amorphous W68La23Hf9 oxide by ML-r2SCAN+rVV10 (remark: a learned potential made the glass) -> density 6.1 g/cc
RbPtIO₆ (space group #149) by ML-r2SCAN meta-GGA -> valence-band hole effective mass 9 m_e